Surrogate-model predictions

ML-predicted HSE06 run on monoclinic hafnium dioxide, vanadium interstitial paired with Ba at the Hf position finished: binding energy (positive if they attract) (Fermi level at the conduction band's bottom) = -0.13 eV
ML-estimated HSE06 run on wurtzite GaN, interstitial Be directly beside substitutional Ti on the Ga site finished: binding energy of the pair in charge state +2 = 0.36 eV